Within ML-HSE06, of the electrons alone, at long wavelengths, Rb3Cd2H18RuAu3 (P21/c) is found to have a refractive index of 1.94.

Within ML-r2SCAN+rVV10, hexagonal Y8TiGe4Pt3 (P63/mmc, hexagonal) is found to have a permittivity at 633 nm (ε2) of 16.9.

MgNi2Te4 (P42/mmc) was studied in ML-r²SCAN, where its elastic constant (C66) equals 18.2 GPa.

orthorhombic Li2Pa2Ge3 (Cmcm, orthorhombic) was studied in ML-r²SCAN, where its states at Fermi level equals 0.489 per eV per atom.

triclinic CsRb4GeO3(NH)(NH2) (P-1, triclinic) was studied in ML-r²SCAN, where its elastic constant (C13) equals 16 GPa.

Within ML-r²SCAN, cubic Cs2Sr3Ni4Hg3H18 (P213, cubic) is found to have an electron polaron mass of 2.14 m_e.

Within ML-r2SCAN+rVV10 shifted to the HSE06 gap, monoclinic C10H2I2O2S2 (P21/c, monoclinic) is found to have a refractive index at 589 nm of 2.35.

Within ML-r²SCAN, orthorhombic MoPt3 (Pmmn, orthorhombic) is found to have an elastic constant (C66) of 85.1 GPa.